Hint: InAg5Se4 has an ML-estimated fundamental band gap of 0.9 electronvolts. Hint: Ca4YbB3O8Se2 has an ML-estimated fundamental band gap of 3.0 electronvolts. Hint: As2Pd3Se8 has an ML-estimated highest Raman-active frequency of 341 cm⁻¹. Hint: Zn8Fe2O5(AsO4)4 has an ML-estimated bulk modulus of 95 GPa. Hint: TmSbO4 has an ML-estimated shear modulus of 74 gigapascals. Hint: Cs3Co2Cl7 has an ML-estimated bulk modulus of 15.8 GPa. Hint: Cs2Lu2V2O9 has an ML-estimated highest Raman-active frequency of 901 cm⁻¹.